Surrogate-model predictions

Formula	Functional	Remark	Work of interfacial separation [J/m^2]
P-3m1 Ta2C(01-11) on P-3m1 BaMg2Bi2(10-11)	ML-r2SCAN+rVV10	this method failed a lab check: work of separation	1.28
TaSi<sub>2</sub>(0001) on a LaCuOS(001) substrate	ML-r2SCAN+rVV10	this method failed a lab check: work of separation	2.25
V<sub>8</sub>N(100) on a TiSe<sub>2</sub>(0001) substrate	ML-r2SCAN+rVV10	-	2.62
Rb2PtCl6 (111) covered by Nb2AlC (0001)	ML-r2SCAN+rVV10	this method failed a lab check: work of separation	2.12
Co<sub>2</sub>Si(100) on an AlTi<sub>4</sub>N<sub>3</sub>(0001) substrate	ML-r2SCAN+rVV10	-	5.39
P63/mcm Zr5Si3(10-10) on P4/nmm LaOF(100)	ML-r2SCAN+rVV10	this method failed a lab check: work of separation	1.69
NiSi(011) on a Ca<sub>2</sub>SiO<sub>4</sub>(100) substrate	ML-r2SCAN+rVV10	this method failed a lab check: work of separation	1.44
Pbcn V2C(110) on Fm-3m YN(100)	ML-r2SCAN+rVV10	this method failed a lab check: work of separation	2.35